Rough figures, taken from calculations and perturbed at random.

Entry for the (C_{Si} + Ge_{Si}) complex in beta-silicon nitride (P63/m, #176) (remark: the host may rearrange around C_Si–Ge_Si(-4); some electrons of C_Si–Ge_Si(-4) may be the host's own; C_Si–Ge_Si(-4) may not be converged): approximate HSE06 metastable (-4/-3) defect level below the bottom of the conduction band = 0.8 eV.
We report the approximate HSE06 (Ansatz, unrelaxed) electron barrier height shift for Se for Si in plane 1 (site 3, with 4 Ti and 2 Si as neighbours) at a contact of amorphous Ti0.50Si0.50 on Si, sample 14 as about 0.0 eV.
The approximate r2SCAN+rVV10 with HSE06 band edges value of the p-type SBH for Ca(111) on CaIr2P2(0001) (remark: this method failed a lab check: a barrier's change between two metals on one substrate) is about 0.1 eV.
Within the approximate r2SCAN+rVV10 with HSE06 band edges approximation, the valence band offset of Bi2Te3 with respect to LaOBr for LaOBr/Bi2Te3 bilayer (remark: this method failed a lab check: barrier for holes) takes the value 1.91 eV.
The approximate HSE06 prediction for the binding energy (> 0 is attractive) for neutral pair from neutral constituents of O on N's site next to Zn on Ga's site in wurtzite GaN (P63mc) is 4.40 eV.
Density functional theory with approximate r2SCAN+rVV10 puts the interfacial work of separation for HfS2(0001) covered by VRh3(111) (remark: this method failed a lab check: work of separation) at 1.23 J/m².
Approximate r2SCAN predicts the migration energy barrier E_m parallel to the (0 0 1) plane for Ar migration by the interstitial mechanism in BN (P63/mmc, hexagonal, charge 0) to be about 0.76 eV.
For the Ge/Si(110) interface, the conduction band offset of Ge with respect to Si expected from approximate HSE06 is about -0.07 eV.
For CaHCl(001) covered by GaAs(110), approximate r2SCAN+rVV10 gives the interfacial work of separation as 0.5 J/m².
The approximate HSE06 prediction for the binding energy (> 0 is attractive) for neutral pair from neutral constituents of the (Sr_{Hf} + Li_{i}) complex in baddeleyite-type hafnium oxide (remark: the host may rearrange around Sr_Hf(0)) is about 4.61 eV.
For a substitutional C impurity (Ge or Si site) at the Si0.5Ge0.5-on-Si(110) interface (1.19×10¹⁴ per cm²) (remark: the alloy is an ordered stand-in), the approximate HSE06 interface segregation energy E_seg with respect to bulk Si is about -0.08 eV.
At the approximate r2SCAN level, the energy of vacancy formation for diffusion of the Mo_{Rh}-V_{Rh} complex in Rh (rhodium) is 2.0 eV.
Approximate HSE06 | Mg in place of Ge or Si at the interface of Ge on Si(111) (1.95×10¹⁴ per cm²) | interface segregation energy E_seg with respect to bulk Ge | 0.13 eV
When interstitial H in wurtzite AlN (P63mc) is treated with approximate HSE06, the (-1/+1) defect level below the bottom of the conduction band is 2.27 eV.
Note that the approximate r2SCAN migration energy along [1 0 0] for migration of the B interstitial in ordered Hf0.5Zr0.5O2 (Pc, #7, ordered ferroelectric, 3+ charge state) is about 0.91 eV.
Approximate HSE06 predicts the energy of segregation to the interface from within AlN for a substitutional Be impurity (Al or Ga site) at the AlN/GaN(0001) interface (2.85×10¹⁴ per cm²) to be -0.1 eV.
The value we adopt for the approximate r2SCAN+rVV10 with HSE06 band edges valence band offset of In2Se3-oct with respect to PbFI of PbFI/In2Se3-oct bilayer (remark: this method failed a lab check: barrier for holes) is 0.55 eV.
Approximate r2SCAN+rVV10 | BAs(111)B covered by BaAg5(0001) (remark: this method failed a lab check: work of separation) | interfacial work of separation | 2.50 J/m²
